Estimates for ideal, clean interfaces

Q: What does ML-estimated r²SCAN+rVV10 give for Pnma Co2Si(001) on P63/mmc Ru(0001)?
A: The ideal work of separation (W_sep) is 4.63 J/m².

Task: estimate the ML-estimated r²SCAN+rVV10 result for a film of cubic Co₂MnGa(110) on orthorhombic La₂TiO₅(001) (remark: this method failed a lab check: work of separation).
Answer: ideal work of separation (W_sep) 1.87 J/m²

Task: estimate the ML-estimated r²SCAN+rVV10 result for a film of cubic FeSi(110) on cubic Th₃P₄(110).
Answer: ideal work of separation (W_sep) 2.83 J/m²

Q: What does ML-estimated r²SCAN+rVV10 give for a film of Ce(001) on Ti-terminated Ti₂SC(0001) (remark: this method has passed no lab check, and failed one on pairs that react)?
A: The separation work is 2.81 J/m².

Q: What does ML-estimated r²SCAN+rVV10 give for a film of C15 LuIr₂(100) on vacancy-ordered double perovskite Cs₂ZrCl₆(100) (remark: this method failed a lab check: work of separation)?
A: The ideal work of separation (W_sep) is 0.5 J/m².

Task: estimate the ML-estimated r²SCAN+rVV10 result for a film of bcc Cr(100) on AlB2-type YSi₂(101̄1).
Answer: ideal work of separation (W_sep) 2.57 J/m²

Q: What does ML-estimated r²SCAN+rVV10 give for a film of β-BaO₂H₂(001) on cubic RbCaF₃(100)?
A: The ideal work of separation (W_sep) is 0.79 J/m².

Task: estimate the ML-estimated r²SCAN+rVV10 result for a film of cubic CuBr(111)A on trigonal AgScSe₂(0001).
Answer: ideal work of separation (W_sep) 0.73 J/m²

Task: estimate the ML-estimated r²SCAN+rVV10 result for a film of CoAl(110) on Ti₂N(101) (remark: this method has passed no lab check, and failed one on pairs that react).
Answer: separation work 3.11 J/m²

Task: estimate the ML-estimated r²SCAN+rVV10 result for C2/m TiO(20-1) on R-3m CuGaO2(01-12) (remark: this method failed a lab check: work of separation).
Answer: ideal work of separation (W_sep) 2.07 J/m²

Q: What does ML-estimated r²SCAN+rVV10 give for a film of trigonal Ge₂As₂Te₅(0001) on rhombohedral MgPSe₃(0001)?
A: The ideal work of separation (W_sep) is 0.22 J/m².

Task: estimate the ML-estimated r²SCAN+rVV10 result for a film of B2 TiRe(111) on cubic YMg(110).
Answer: ideal work of separation (W_sep) 3.43 J/m²

Task: estimate the ML-estimated r²SCAN+rVV10 result for a film of tetragonal ZrS(001) on tetragonal CaMoO₄(001) (remark: this method failed a lab check: work of separation).
Answer: ideal work of separation (W_sep) 1.36 J/m²

Task: estimate the ML-estimated r²SCAN+rVV10 result for a film of TiO₂(101) [P4₂/mnm] on orthorhombic YFeO₃(110).
Answer: ideal work of separation (W_sep) 2.17 J/m²

Q: What does ML-estimated r²SCAN+rVV10 give for a film of hexagonal Hf(0001) on cubic RuAl(110)?
A: The ideal work of separation (W_sep) is 4.81 J/m².

Task: estimate the ML-estimated r²SCAN+rVV10 result for a film of TaN(112̄0) [P6̄m2] on orthorhombic CaH₂(100) (remark: this method failed a lab check: work of separation).
Answer: ideal work of separation (W_sep) 2.28 J/m²